Output of a DFT surrogate for known or invented materials (not simulated directly).

Sb3Ru on a SiO2 substrate | ML-r²SCAN (remark: a learned potential made the glass; this method failed a lab check) | Φ_m,eff 4.50 eV
orthorhombic NaGeON (space group Pna2_1, orthorhombic), (120) surface plane | ML-r²SCAN | valence band maximum below the vacuum level 4.59 eV
non-crystalline Ge22Si15Se63 | ML-r²SCAN with HSE06's shift (remark: a learned potential made the glass; this method failed a lab check) | estimated E_Tauc 1.69 eV
interface of SrZr0.5Ti0.5O3 with SrTiO3, (001) orientation, at the in-plane lattice constant of SrTiO3 | an ML model of a dielectric-dependent hybrid + spin-orbit coupling (remark: this method failed a lab check) | VBM of the first layer relative to the second layer -0.50 eV
orthorhombic SrFeOSe (space group Pnma, orthorhombic) | ML-HSE06, on the structure from r²SCAN | electronic dielectric constant 4.79
amorphous Fe66B11Ge23 | ML-r²SCAN (remark: a learned potential made the glass) | formation energy per atom 0.06 eV/atom
crystalline Nb3W on a SiO2 substrate | ML-r²SCAN (remark: a learned potential made the glass) | unrelaxed work of separation 2.37 J/m2
ML h-BN in contact with HfSiS | ML-r²SCAN+rVV10 with HSE06 band edges (remark: this method failed a lab check) | barrier height Φ_Bn 3.63 eV
GaAs0.125Sb0.875/In0.6875Al0.3125As0.875Sb0.125 on GaSb(001) | ML-HSE06 + spin-orbit coupling (remark: this method failed a lab check) | CBM of the second layer relative to the first layer -0.34 eV
hexagonal Mn2CrSi3Ni3S3 (space group P6_3/mmc, hexagonal) | ML-r²SCAN | estimated VBM–CBM gap 0.00 eV
cubic AgGa5S8 (space group F-43m, cubic), point defect Ag(Ga), in the growth environment that most promotes this defect | ML-r²SCAN with HSE06 band edges (remark: further charges may be stable) | defect formation energy at mid-gap 0.73 eV
rhombohedral silicon nitride (space group R3c, rhombohedral), point defect V(Si) | ML-r²SCAN+rVV10 with HSE06 band edges (remark: further charges may be stable) | (0/-) CTL above the VBM 1.74 eV
face-centered cubic palladium, dilute Ba impurity | ML-r²SCAN | enthalpy of solution from the pure element 0.56 eV
Mn2SeS (space group P-6m2), Se vacancy, in the growth that favours it most | ML-r²SCAN with HSE06 band edges (remark: further charges may be stable) | defect formation energy at mid-gap 1.87 eV
orthorhombic Nb2Pd8Ga (space group Immm, orthorhombic), (101) surface plane | ML-r²SCAN | electron work function 4.72 eV
B in W at 500 K | ML-r²SCAN | intergranular segregation free energy -3.41 eV
TmZnAsO (space group P4/nmm), (001) surface | an ML model of the study of adsorption in HSE06 (starting from r²SCAN+rVV10's structures) | E_ads of CO (HSE06) -0.62 eV
V2Ga2Mo2W2S13 (space group P-6m2) | ML-HSE06 | estimated VBM–CBM gap 1.22 eV
ReSi (space group Pnma) | ML-r²SCAN | average linear thermal expansion coefficient at 300 K 5.5 ppm/°C
triclinic C14H6Ag2N2O10U (space group P-1, triclinic) | ML-r²SCAN and r²SCAN+rVV10 | electronic dielectric constant 3.34
Sc2HfNbO (space group P4/mmm) | ML-r²SCAN | formation enthalpy -1.18 eV/atom
rhombohedral K3Sc3UTe8 (space group R-3m, rhombohedral) | ML-r²SCAN+rVV10 | formation enthalpy -1.37 eV/atom
tetragonal Pt5SiB2 (space group I4/mcm, tetragonal) | ML-PBEsol | electron-phonon resistivity at 300 K 36.7 μΩ cm
interface of PbSnO3 with SrHf0.5Ti0.5O3, (001) orientation, at the in-plane lattice constant of PbSnO3 | an ML model of a dielectric-dependent hybrid + spin-orbit coupling (remark: this method failed a lab check) | VBM of the first layer relative to the second layer 0.75 eV
monoclinic Dy6N3Se2 (space group C2/m, monoclinic) | ML-r²SCAN | elastic shear modulus 71 GPa
trigonal HfTeS (space group P3m1, trigonal) | ML-r²SCAN+rVV10 (remark: without LO-TO splitting) | maximum zone-center phonon frequency (no LO-TO splitting) 291 1/cm
rhombohedral C5H11O6P (space group R3, rhombohedral) | ML-GW (G₀W₀@r²SCAN) | estimated VBM–CBM gap 9.49 eV
Bi on a ZrO2 substrate, interfacial oxygen 7 nm⁻² | ML-r²SCAN (remark: a learned potential made the glass) | unrelaxed work of separation 2.53 J/m2
Ti0.6Lu0.4O1.8 in contact with 4H-SiC | ML-r²SCAN with hybrid band edges (remark: a learned potential made the glass; this method failed a lab check) | CBM of the insulator relative to the semiconductor -0.26 eV
monoclinic Mg3Be4Te7 (space group C2, monoclinic), temperature: 300 | ML-r²SCAN+rVV10 | direction-averaged phonon thermal conductivity of the isotopically pure crystal at 300 K from the Boltzmann transport equation with r2SCAN 13.3 W/(m·K)
In0.25Ga0.75As0.4375P0.5625/GaAs on GaAs(001) | ML-HSE06 + spin-orbit coupling (remark: this method failed a lab check) | VBM of the first layer relative to the second layer -0.22 eV
MgZnOSe (space group Cc) | ML-r²SCAN and r²SCAN+rVV10 | static ε_r 8.3